Estimated by a model fitted to DFT

AuSn(0001)/HfMo2(100)
functional: surrogate r2SCAN+rVV10
work of separation (WoS): 3.82 J/m²

PrMg2(100)/TiNiSn(100)
functional: surrogate r2SCAN+rVV10
remark: this method failed a lab check: work of separation
work of separation (WoS): 2.61 J/m²